Estimates for ideal, clean interfaces

surrogate r2SCAN+rVV10 gives Cr3C2(100) [Pnma] on WN(10-10) [P-6m2] a work of separation of 3.75 J/m².

surrogate r2SCAN+rVV10 predicts that P6222 NbGe2(0001) on P-3m1 MgBe2N2(0001) (remark: this method failed a lab check: work of separation) has a work of separation of 1.45 J/m².